Formula  Functional  Remark  Work of separation W_sep [J m⁻²]
bilayer CuTe  ML-r2SCAN+rVV10  this method failed a lab check  0.344
bilayer CdCl2O6  ML-r2SCAN+rVV10  this method failed a lab check  0.341
bilayer NbRuSe4  ML-r2SCAN+rVV10  this method failed a lab check  0.371
bilayer TiOBr  ML-r2SCAN+rVV10  this method failed a lab check  0.232
bilayer Ni2BiTe2  ML-r2SCAN+rVV10  this method failed a lab check  0.443
bilayer AgTe  ML-r2SCAN+rVV10  this method failed a lab check  0.366
bilayer SnTe2Se6  ML-r2SCAN+rVV10  this method failed a lab check  0.286
bilayer InGaSe3  ML-r2SCAN+rVV10  this method failed a lab check  0.255
bilayer TaOsS4  ML-r2SCAN+rVV10  this method failed a lab check  0.362
bilayer ReTe3  ML-r2SCAN+rVV10  this method failed a lab check  0.387
bilayer MnI2  ML-r2SCAN+rVV10  this method failed a lab check  0.198
bilayer MgGa2Te4  ML-r2SCAN+rVV10  this method failed a lab check  0.243
bilayer Ge5S2I6  ML-r2SCAN+rVV10  this method failed a lab check  0.242
bilayer InSiTe  ML-r2SCAN+rVV10  this method failed a lab check  0.258
bilayer BaGeCl4  ML-r2SCAN+rVV10  this method failed a lab check  0.260
bilayer HfTe3  ML-r2SCAN+rVV10  this method failed a lab check  0.381
bilayer AgBiP2S6  ML-r2SCAN+rVV10  this method failed a lab check  0.267
bilayer CuC6N6H4O2  ML-r2SCAN+rVV10  this method failed a lab check  0.263
bilayer InSiTe3  ML-r2SCAN+rVV10  this method failed a lab check  0.260
bilayer SnGa2S4  ML-r2SCAN+rVV10  this method failed a lab check  0.331
bilayer Hf5H2S4  ML-r2SCAN+rVV10  this method failed a lab check  0.470
bilayer SnI2  ML-r2SCAN+rVV10  this method failed a lab check  0.186
bilayer CoC2N2S2  ML-r2SCAN+rVV10  this method failed a lab check  0.219
bilayer LiAlAs2S6  ML-r2SCAN+rVV10  this method failed a lab check  0.243